Task: estimate the ML-DFT (r2SCAN) result for In$_2$Lu$_3$O$_8$ [C2/m].
Answer: max. plasma freq. 1.30 eV